formula	functional	remark	static k value
amorphous Ti36Hf32Al32 oxide	ML-DFT (r2SCAN)	a learned potential made the glass	18.2